# Predictions of a model fitted to DFT (not calculations)

Compound  Functional  Remark  Barrier height ΦBn [eV]
PtGa2/c-BN(001) contact  ML-r2SCAN with HSE06 band edges  this method failed a lab check  3.3
MgIr2/β-Ga2O3(100) contact  ML-r2SCAN with HSE06 band edges  this method failed a lab check  0.3
Hf2Ga/diamond(110) contact  ML-r2SCAN with HSE06 band edges  this method failed a lab check  4.3
NiAl on CdZnTe2(001)  ML-r2SCAN with HSE06 band edges  this method failed a lab check  0.7
PdCoO2/6H-SiC(0001) contact  ML-r2SCAN with HSE06 band edges  this method failed a lab check  1.5
TiRh3/InP(100) contact  ML-r2SCAN with HSE06 band edges  this method failed a lab check  0.4
RhPb2 on β-Ga2O3(001)  ML-r2SCAN with HSE06 band edges  this method failed a lab check  0.8
La3S4 on ZnSe(110)  ML-r2SCAN with HSE06 band edges  this method failed a lab check  0.6
ZrNi2Si2 on ZnO(000-1)  ML-r2SCAN with HSE06 band edges  this method failed a lab check  -0.1
ScAs on 4H-SiC(000-1)  ML-r2SCAN with HSE06 band edges  this method failed a lab check  2.2
Au2Pb/InAlAs2(001) contact  ML-r2SCAN with HSE06 band edges  this method failed a lab check  0.7
AuCu3/ZnSe(001) contact  ML-r2SCAN with HSE06 band edges  this method failed a lab check  1.1
NbIr/diamond(111) contact  ML-r2SCAN with HSE06 band edges  this method failed a lab check  4.1
Ta5Sb4/AlGaN2(0001) contact  ML-r2SCAN with HSE06 band edges  this method failed a lab check  1.2
WNi4/4H-SiC(0001) contact  ML-r2SCAN with HSE06 band edges  this method failed a lab check  1.5
Ta2Co/AlGaSb2(110) contact  ML-r2SCAN with HSE06 band edges  this method failed a lab check  0.4
Ta2Co/H-terminated diamond(110) contact  ML-r2SCAN with HSE06 band edges  this method failed a lab check  4.7
Pd5In3/Ga2AsSb(001) contact  ML-r2SCAN with HSE06 band edges  this method failed a lab check  0.2
Eu on 6H-SiC(000-1)  ML-r2SCAN with HSE06 band edges  this method failed a lab check  2.2
NbGa3 on GaAs(001)  ML-r2SCAN with HSE06 band edges  this method failed a lab check  0.6
Rh2Sn/Cd2SeTe(110) contact  ML-r2SCAN with HSE06 band edges  this method failed a lab check  0.0
Mg2Au on ZnO(0001)  ML-r2SCAN with HSE06 band edges  this method failed a lab check  -0.5
Sc3RuC4/AlGaN2(000-1) contact  ML-r2SCAN with HSE06 band edges  this method failed a lab check  1.4
RhGa on 3C-SiC(001)  ML-r2SCAN with HSE06 band edges  this method failed a lab check  0.8